Crystal  Space group  Method  Result
Na2Cd2HfO6  C2/m  ML-DFT-r2SCAN  hole effective mass 2.71 m₀
CaSnS3  P21/c  ML-r2SCAN+rVV10  hole effective mass 1.68 m₀
RbTlCdF4  I4mm  ML-DFT-r2SCAN  hole effective mass 2.15 m₀
Sr9Bi4O3  I4mm  ML-DFT-r2SCAN  hole effective mass 0.37 m₀
RbKCo2Br8  P1  ML-r2SCAN+U+rVV10  hole effective mass 6.7 m₀
Rb4LaGd3S8  P3  ML-r2SCAN+rVV10  hole effective mass 1.78 m₀
Ba3AsP  C2/m  ML-r2SCAN+rVV10  hole effective mass 0.95 m₀
Sr2In2O5  C2/m  ML-DFT-r2SCAN  hole effective mass 1.79 m₀
MgHg2CaTe4  I-42m  ML-r2SCAN+rVV10  hole effective mass 0.90 m₀
Sr2CaSnTe4  P63  ML-r2SCAN+rVV10  hole effective mass 0.56 m₀
HoOI  P4/nmm  ML-DFT-r2SCAN  hole effective mass 0.80 m₀
U3Ti9GaO24  C2/m  ML-r2SCAN+U  hole effective mass 26.2 m₀
Pa(SO4)2F  R-3  ML-DFT-r2SCAN  hole effective mass 6.2 m₀
Fr2NaBiBr6  Fm-3m  ML-r2SCAN+rVV10  hole effective mass 1.99 m₀
Y3CrO6  R-3  ML-r2SCAN+rVV10, without spin-orbit coupling, averaged at 300 K, over all directions  mean hole effective mass mh* 9.2 m₀
C10H11N3O4  P-1  ML-r2SCAN+rVV10  hole effective mass 8.7 m₀
Al3Te5  Pnnm  ML-r2SCAN+rVV10  hole effective mass 1.26 m₀
Y2HfGe2Te6S2  C2/m  ML-r2SCAN+rVV10  hole effective mass 0.68 m₀
RbW2O5(AsO4)  P212121  ML-DFT-r2SCAN  hole effective mass 5.4 m₀
Cs6AlAs3  P21/m  ML-r2SCAN+rVV10  hole effective mass 2.50 m₀
C4H6N6O6  P-1  ML-r2SCAN+rVV10  hole effective mass 6.2 m₀
Ca2VAl2Si3O12(OH)  P21/m  ML-r2SCAN+U  hole effective mass 13.8 m₀
C12H14Br2I4N2Pb  P21/c  ML-r2SCAN+rVV10  hole effective mass 0.91 m₀
ErSeI  Pmmn  ML-r2SCAN+rVV10  hole effective mass 0.64 m₀